Predictions of a model fitted to DFT for possibly hypothetical materials (not calculations).

compound; symmetry; theory; hole polaron stabilization energy [meV]
CsBi2Se2Br2Cl7; Pc; ML-r2SCAN+rVV10 and r2SCAN; 95
Fr₃Rb₆YAl₂H₁₈; P3, #143; ML-r²SCAN; 335
BiTe₂; C2, #5; ML-r2SCAN+rVV10 and r2SCAN; 4.6
ordered Ga₀.₂Al₀.₈As; Imm2, #44; ML-r²SCAN; 13.0
Ag₂HgSnS₄; Pc, #7; ML-r2SCAN+rVV10 and r2SCAN; 23.3
TlTaW2Se6; P-62m; ML-r2SCAN+rVV10 and r2SCAN; 4.2
CdZnSSe; P1̄, #2; ML-r2SCAN+rVV10 and r2SCAN; 36
BaLi₂TiS₄; I222, #23; ML-r²SCAN; 79
Gd₂WO₆; P2/c, #13; ML-r²SCAN; 342
Sr4TeS3; Cmmm; ML-r2SCAN+rVV10 and r2SCAN; 72
potassium bismuth sulfide; P2₁/c, #14; ML-r2SCAN+rVV10 and r2SCAN; 79
CdGa4P4Se; C222; ML-r2SCAN+rVV10 and r2SCAN; 13.3
Mg2Sc3CrS8; P63/mmc; ML-r2SCAN+rVV10 and r2SCAN; 77
Cu3VOSe3; R3m; ML-r²SCAN; 6.5
Zn₄TeSe₂S; I4̄2m, #121; ML-r²SCAN; 24.1
CaSm₄CdNi₂O₁₂; P1̄, #2; ML-r²SCAN; 138
LaTiVO₆; P6₃mc, #186; ML-r²SCAN; 253
C₆H₁₄ClNO; P2₁, #4; ML-r²SCAN; 308
Rb₄P₂S₆; P2₁/c, #14; ML-r2SCAN+rVV10 and r2SCAN; 115
NaMg4As3; Cmmm; ML-r²SCAN; 39
Rb2Pd3O4; P21; ML-r²SCAN; 98
(H6IO6)(HSO4); P-1; ML-r²SCAN; 479
SrAg2TiO4; I222; ML-r²SCAN; 110
BaSnO₂; P2₁/c, #14; ML-r²SCAN; 112